Surrogate-model predictions

zincite (ZnO), lithium–hydrogen complex (Li_i–H_i) by surrogate HSE06 -> association energy (> 0 is attractive) for Fermi level at the conduction band minimum -0.32 eV